According to ML-r²SCAN+rVV10, a stack of two GeTe2 monolayers (remark: this method failed a lab check) has a work of separation of 0.334 J/m². According to ML-r²SCAN+rVV10, the (110) surface plane of Ba3BSbN2 [Pm-3m] has a surface energy of 0.70 J/m². According to ML-PBEsol, the (10-11) surface plane of Sn2InNb9 [P-3c1] has a surface energy of 2.15 J/m². At the ML-r2SCAN level, a dilute In impurity in La (lanthanum metal) [P6_3/mmc] shows a heat of solution from its element of -1.21 eV. At the ML-r2SCAN level, the (100) surface of K2CdGeTe4 [I-42m] shows an ionization potential of 5.50 eV. At the ML-HSE06 level, the hydrogen interstitial in wurtzite-derived cadmium germanium nitride (remark: further charges may be stable) shows a transition level above valence band (+1/0) of 2.23 eV. At the ML-r2SCAN level, BaEu2Te4Mo2O18 [Cm] (remark: without LO-TO splitting) shows a top optical phonon of 903 cm⁻¹. At the ML-r²SCAN+rVV10 level, the (111) surface of KGeTe2 [I4/mcm] shows a work function of 3.97 eV. According to ML-r²SCAN+rVV10, Mg4Ta2O9(0001) [P-3c1] on top of BaSe3(100) [P-42_1m] (remark: this method failed a lab check) has a work of separation of 0.47 J/m². According to ML-r2SCAN, the (001) surface plane of ordered Cd0.25Zn0.75Te [I-42m] has a surface energy of 0.40 J/m². At the ML-RPBE level, the (101) surface plane of CdCoSr [Pnma] shows an adsorption energy of H by RPBE of -0.49 eV. At the ML-r2SCAN level, Cl and Ca on each other's sites in Ca2NbO4Cl [Pbcm] (charge: 0) shows an energy to exchange two nearby atoms of 4.75 eV.